Surrogate-model predictions

Q: What does surrogate HSE06 give for an extra Fe atom between lattice sites adjacent to the Y-on-Al substitution in α-Al2O3 (R-3c) (remark: shallow levels aren't counted)?
A: The E(+1/0) − E_VBM is 4.92 eV.

Task: estimate the ML-estimated HSE06 result for a nearest-neighbor pair of a vacant Zr site and substitutional Ga on the Zr sublattice in monoclinic ZrO2 (P21/c) (remark: shallow levels aren't counted).
Answer: thermodynamic charge transition level (-3/-5) from the valence band 2.34 eV

Q: What does ML-predicted HSE06 give for the As-on-Ga substitution next to the Ge_Ga substitutional defect in wurtzite GaN (P63mc) (remark: shallow levels aren't counted)?
A: The thermodynamic +3/+1 level above the valence band is 1.97 eV.

Q: What does estimated HSE06 give for a nearest-neighbor pair of calcium substituting for indium and boron on the indium site in bixbyite In2O3 (remark: shallow levels aren't counted)?
A: The transition level above valence band (+2/+1) is 0.19 eV.

Task: estimate the ML-estimated HSE06 result for As at a site normally held by La and the Cl interstitial on neighbouring sites in hexagonal La2O3 (P-3m1) (remark: shallow levels aren't counted).
Answer: location of ε(+1/-1) above the valence band edge 2.73 eV

Task: estimate the estimated HSE06 result for substitutional Ti on the B site paired with substitutional Sr on the B site at nearest-neighbour distance in h-BN (P63/mmc) (remark: shallow levels aren't counted).
Answer: thermodynamic +2/+1 level above the valence band 0.68 eV

Task: estimate the ML-HSE06 result for the Sn_Y substitutional defect with the Mo_Y substitutional defect as its nearest neighbour in cubic Y2O3 (Ia-3) (remark: shallow levels aren't counted).
Answer: location of ε(+3/+2) above the valence band edge 2.37 eV

Task: estimate the ML-HSE06 result for the V_Ga defect immediately neighbouring La at a site normally held by Ga in β-Ga2O3 (remark: shallow levels aren't counted).
Answer: position of the -1/-2 level above the VBM 2.25 eV